Neural-network predictions for real and hypothetical materials (not simulated directly).

## amorphous Mo₀.₀₄B₀.₉₆ (mass density 2.440 g cm⁻³)
ML-r²SCAN+rVV10 results
remark: a learned potential made the glass
formation energy: 0.2 eV per atom

## amorphous Fe55Co28P17
ML-r2SCAN results
remark: a learned potential made the glass
formation energy: -0.1 eV per atom

## amorphous Bi65Al24Ba11 oxide
ML-r²SCAN+rVV10 results
remark: a learned potential made the glass
formation energy: -1.9 eV per atom

## amorphous Y₀.₆₁Si₀.₁₇Ta₀.₁₂Zr₀.₁O₁.₇₆
ML-r²SCAN+rVV10 results
remark: a learned potential made the glass
formation energy: -3.6 eV per atom

## amorphous Zr₀.₄₆La₀.₂₇Ba₀.₂₇O₁.₅₉
ML-r²SCAN+rVV10 results
remark: a learned potential made the glass
formation energy: -3.6 eV per atom

## amorphous Ta₀.₅₃Hf₀.₄₇O₂.₂₇
ML-r²SCAN+rVV10 results
remark: a learned potential made the glass
formation energy: -3.3 eV per atom

## amorphous Y66Nb29Ti5 oxide
ML-r²SCAN+rVV10 results
remark: a learned potential made the glass
formation energy: -3.6 eV per atom

## amorphous Ag₀.₃₆Te₀.₆₄
ML-r²SCAN+rVV10 results
remark: a learned potential made the glass
formation energy: 0.0 eV per atom